Machine-learning estimates, not calculations

* R-3m RbHoSe2(10-14) on F-43m TiNiSn(110): ML-estimated r2SCAN+rVV10 work of separation 1.12 J/m²
* I-4 Zr3Te(110) on Pnma SrNbO3(101): ML-estimated r2SCAN+rVV10 work of separation 2.97 J/m²
* VTc(100) [Pm-3m] on indium antimonide (100) [F-43m]: ML-estimated r2SCAN+rVV10 (remark: this method failed a lab check: work of separation) work of separation 3 J/m²
* Hf5Si3(0001) [P63/mcm] on rhodium monotelluride (10-11) [P63/mmc]: ML-estimated r2SCAN+rVV10 work of separation 3.92 J/m²
* P63/mmc Ti2InN(0001) on P63mc ZnO(11-20): ML-estimated r2SCAN+rVV10 (remark: this method failed a lab check: work of separation) work of separation 3.69 J/m²
* yttrium sesquicarbide (100) [I-43d] on lithium iodide (100) [Fm-3m]: ML-estimated r2SCAN+rVV10 (remark: this method failed a lab check: work of separation) work of separation 0.73 J/m²
* CoSn(0001) [P6/mmm] on copper(110) [Fm-3m]: ML-estimated r2SCAN+rVV10 work of separation 3.02 J/m²
* Cr3C(011) [Pnma] on PdCu3(100) [Pm-3m]: ML-estimated r2SCAN+rVV10 work of separation 3.96 J/m²
* Co2MnGa(110) [Fm-3m] on lanthanum zirconate (110) [Fd-3m]: ML-estimated r2SCAN+rVV10 (remark: this method failed a lab check: work of separation) work of separation 1.13 J/m²
* molybdenum ditelluride (0001) [P63/mmc] on OsAl2(101) [I4/mmm]: ML-estimated r2SCAN+rVV10 work of separation 0.68 J/m²
* magnesium sulfide (100) [Fm-3m] on chromium nitride (100) [Fm-3m]: ML-estimated r2SCAN+rVV10 work of separation 0.58 J/m²
* I4122 CdAs2(100) on P21 Te2O5(10-1): ML-estimated r2SCAN+rVV10 work of separation 1.27 J/m²
* Ta3Al2C(110) [P4132] on Cu6Sn5(100) [C2/c]: ML-estimated r2SCAN+rVV10 work of separation 3.07 J/m²
* Fm-3m ScB12(110) on P63/mmc Ta2AlC(0001): ML-estimated r2SCAN+rVV10 work of separation 5.02 J/m²
* Pd(111) on GeO2(100) (rutile structure): ML-estimated r2SCAN+rVV10 (remark: this method failed a lab check: a work of adhesion's change between two substrates) work of separation 0.73 J/m²
* P4/mmm NbRu(101) on P63/mmc Hf2S(0001): ML-estimated r2SCAN+rVV10 work of separation 4.22 J/m²
* lead selenide (100) [Fm-3m] on magnesium fluoride (100) [P42/mnm]: ML-estimated r2SCAN+rVV10 work of separation 0.25 J/m²
* I4/mmm HfH2(112) on Fm-3m Pt(100): ML-estimated r2SCAN+rVV10 work of separation 4.37 J/m²
* barium magnesium fluoride (010) [Cmc21] on strontium pyrotantalate (010) [Cmcm]: ML-estimated r2SCAN+rVV10 work of separation 1.1 J/m²
* Mo5Ge3(101) [I4/mcm] on SrTl(111) [Pm-3m]: ML-estimated r2SCAN+rVV10 work of separation 2.02 J/m²
* YbIn(110) [Pm-3m] on ruthenium dioxide (110) [P42/mnm]: ML-estimated r2SCAN+rVV10 work of separation 3.26 J/m²
* Immm Li2PdO2(001) on Fdd2 Ba3P4(010): ML-estimated r2SCAN+rVV10 work of separation 0.75 J/m²
* Ni3Sn4(001) [C2/m] on dititanium carbide (100) [Fd-3m]: ML-estimated r2SCAN+rVV10 work of separation 2.47 J/m²
* NbRuSb(110) [F-43m] on barium zirconate (110) [Pm-3m]: ML-estimated r2SCAN+rVV10 work of separation 2.14 J/m²